Q: What does ML-r²SCAN+rVV10 give for Fm-3m Au(111) on I4/mmm Sr3Ti2O7(001) (remark: this method failed a lab check)?
A: The separation work is 0.78 J/m².

Task: estimate the ML-r²SCAN+rVV10 result for Pm-3m TaIr3(100) on Pnma TiB(001) (remark: this method failed a lab check).
Answer: separation work 5.72 J/m²

Q: What does ML-r²SCAN+rVV10 give for RbTmS2(10-14)/Cu(110), coincidence cell 2 (remark: this method failed a lab check)?
A: The separation work is 1.22 J/m².

Task: estimate the ML-r²SCAN+rVV10 result for KBr(100)/ZnSnP2(101) (remark: this method failed a lab check).
Answer: separation work 0.26 J/m²

Task: estimate the ML-r²SCAN+rVV10 result for cubic C(111)/AlInP2(001) [zincblende (100)], coincidence cell 3 (remark: this method failed a lab check).
Answer: separation work 2.75 J/m²

Q: What does ML-r²SCAN+rVV10 give for I-42m Cu2ZnGeS4(001) on I4/mmm Pr2O2Te(101) (remark: this method failed a lab check)?
A: The separation work is 0.95 J/m².

Q: What does ML-r²SCAN+rVV10 give for Mg3P2(110)/YFeO3(100) (remark: this method failed a lab check)?
A: The separation work is 1.70 J/m².

Q: What does ML-r²SCAN+rVV10 give for LaNbO4(010)/BaSe(100), coincidence cell 2 (remark: this method failed a lab check)?
A: The separation work is 0.59 J/m².

Task: estimate the ML-r²SCAN+rVV10 result for Pmc21 AlGaN2(010) [wurtzite (10-10)] on I-42m Zr3GeO8(001) (remark: this method failed a lab check).
Answer: separation work 1.78 J/m²

Q: What does ML-r²SCAN+rVV10 give for Ir2Si(001)/Ni2Ge(001) (remark: this method failed a lab check)?
A: The separation work is 3.96 J/m².

Task: estimate the ML-r²SCAN+rVV10 result for Ba2ZrO4(001)/Au(111), coincidence cell 2 (remark: this method failed a lab check).
Answer: separation work 0.76 J/m²

Q: What does ML-r²SCAN+rVV10 give for KMgH3(110)/YGa2(0001) (remark: this method failed a lab check)?
A: The separation work is 1.81 J/m².